Machine-learning estimates, not calculations

{"compound": "VTc (111) [Pm-3m] covered by AuSn (10-10) [P6_3/mmc]", "method": "ML-estimated r2SCAN+rVV10", "work of separation [J/m²]": 3.07}
{"compound": "NbAu2 (11-20) [P6/mmm] covered by NiAl (110) [Pm-3m]", "method": "ML-estimated r2SCAN+rVV10", "work of separation [J/m²]": 3.7}
{"compound": "NiAs (10-11) [P6_3/mmc] covered by HfTe5 (010) [Cmcm]", "method": "ML-estimated r2SCAN+rVV10", "work of separation [J/m²]": 0.7}
{"compound": "B6P (0001) [R-3m] covered by Ti2C (111) [Fd-3m]", "method": "ML-estimated r2SCAN+rVV10", "remark": "this method failed a lab check: work of separation", "work of separation [J/m²]": 5.9}
{"compound": "Pm-3m CoAl(100) on I4/mmm Dy2O2Te(103)", "method": "ML-estimated r2SCAN+rVV10", "remark": "this method failed a lab check: work of separation", "work of separation [J/m²]": 2.26}
{"compound": "CaSnO3 (010) [Pnma] covered by Si3Ge (110) [P-4m2] [diamond structure (100)]", "method": "ML-estimated r2SCAN+rVV10", "work of separation [J/m²]": 2.56}
{"compound": "Nd2O2S (0001) [P-3m1] covered by GaS (0001) [P6_3/mmc]", "method": "ML-estimated r2SCAN+rVV10", "work of separation [J/m²]": 0.36}
{"compound": "La2O3 (110) [Ia-3] covered by Pt (100) [Fm-3m]", "method": "ML-estimated r2SCAN+rVV10", "remark": "this method failed a lab check: work of separation", "work of separation [J/m²]": 1.44}